To the reader: each result here is what a machine-learned model estimates the named functional would give, not a calculation or measurement. Some random noise has been added.

Entry for Ce (111)/ZrC (001) with N at an areal density of 13.6 nm^-2 between film and substrate (remark: this method has passed no lab check, and failed one on pairs that react): estimated r2SCAN+rVV10 relaxed interfacial work of separation = 1.20 J/m2.
With estimated r2SCAN+rVV10, the relaxed work of separation (impurity left on the energetically preferred surface) for Nb₂O₅ (111) coated with W (110), with 12.9 atoms/nm² of Zr at the boundary (remark: this method failed a lab check: a work of adhesion's change between two substrates) is 2.7 J/m2.
Checked the estimated r2SCAN+rVV10 interfacial work of separation for Pd (001) in contact with β-silicon nitride-type Si₃N₄ (0001) across an interface containing an amount of O equivalent to 0.90 ML (remark: this method failed its lab check) and got 2.7 J/m2.
In the estimated r2SCAN+rVV10 description of the Cu₃Au (111)/AlF₃ (101̄0) interface with 3/4 ML of F (remark: this method failed a lab check: a work of adhesion's change between two substrates), the work of separation after relaxation is 0.4 J/m2.
As for an overlayer of In (101) on Al-ended LiAlO₂ (101) with S at a coverage of 1 ML at the buried interface (remark: this method failed a lab check: a work of adhesion's change between two substrates), the relaxed adhesion energy (work per area to split the interface, minimized over which surface keeps the impurity) with estimated r2SCAN+rVV10 comes out at about 1.0 J/m2.
Estimated r²SCAN work of separation (relaxed separated slabs minus the joined interface, per unit area, with the impurity on its preferred side) for the Ag (111)/OsB₂ (210) stack with 11.3 O atoms per square nanometre between the layers (remark: not checked against measurements): 0.4 J/m2.
Estimated work of separation (relaxed, with the impurity staying on whichever surface gives the lower energy) for Cu (111)/RhSi (001) with F at an areal density of 11.5 nm^-2 between film and substrate (remark: this method has passed no lab check, and failed one on pairs that react) (estimated r2SCAN+rVV10): 0.37 J/m2.
This section concerns NiAl (110) on WSi-ended W₅Si₃ (110) with S at a dose of 1.1e15 cm^-2 where the two meet (remark: this method has passed no lab check, and failed one on pairs that react), whose relaxed work of separation (cost per unit area of detaching the film, with the impurity on the more favourable face) in estimated r2SCAN+rVV10 is 1.7 J/m2.
The estimated r²SCAN functional places the interfacial work of separation (both surfaces relaxed, impurity retained by the one that binds it more strongly) for Bi (0001) bonded to NiGe (011) with H at a dose of 1.1e15 cm^-2 in between (remark: not checked against measurements) at 0.3 J/m2.
System: In (101) on HfSiO₄ (101) with N at an areal density of 7.4 nm^-2 where the two meet (remark: not checked against measurements); functional: estimated r²SCAN; relaxed interfacial work of separation: about 1.0 J/m2.
What does estimated r²SCAN give for the relaxed work of separation of Nb (110) bonded to Ta-ended tungsten carbide-type TaN (0001) with Cl at a dose of 2.1e14 cm^-2 in between (remark: not checked against measurements)? about 3.64 J/m2.
Applied to the Au (111)/O-ended PdCoO₂ (0001) boundary decorated with Si at a coverage of 0.43 ML (remark: this method has passed no lab check, and failed one on pairs that react), estimated r2SCAN+rVV10 gives the relaxed adhesion energy (work per area to split the interface, minimized over which surface keeps the impurity) as 2.66 J/m2.
